ML-r2SCAN with HSE06 band edges gives the Zr_{i} defect in Zr7Ba2Se16 (space group R-3) (under the most favorable growth conditions for the defect) (remark: further charges may be stable) a formation energy with Fermi level in mid gap of -1.4 eV.
ML-r2SCAN+rVV10 with HSE06 band edges predicts that Sn on Si's site in Cd2SnSiP4 (space group I-4) (in the growth that favours it most) (remark: further charges may be stable) has a formation energy with Fermi level in mid gap of 0.1 eV.
ML-r2SCAN with HSE06 band edges gives Sr vacancy in SrO (space group P63mc) (in the growth that favours it most) (remark: further charges may be stable) a formation energy with Fermi level in mid gap of 1.9 eV.
ML-r2SCAN with HSE06 band edges gives the Li_{Ca} defect in Ruddlesden-Popper Ti2Ca3O7 (under the most favorable growth conditions for the defect) (remark: further charges may be stable) a formation energy with Fermi level in mid gap of 0.7 eV.
an ML model of the study of a defect (r2SCAN, against HSE06's band edges) predicts that the H_{i} defect in AlSiAsO6 (space group P4_2nm) (remark: further charges may be stable) has a defect's formation energy in mid-gap, under the growth that favours it of 1.4 eV.
an ML model of the study of a defect (r2SCAN, against HSE06's band edges) gives the Zr_{i} defect in LaAlO3 (lanthanum aluminum oxide) (space group R3c) (remark: further charges may be stable) a defect's formation energy in mid-gap, under the growth that favours it of 3.7 eV.
ML-r2SCAN+rVV10 with HSE06 band edges predicts that the Sb_{Sn} defect in Sn2CdBeAs4 (space group I-4) (under the most favorable growth conditions for the defect) (remark: further charges may be stable) has a formation energy with Fermi level in mid gap of 0.6 eV.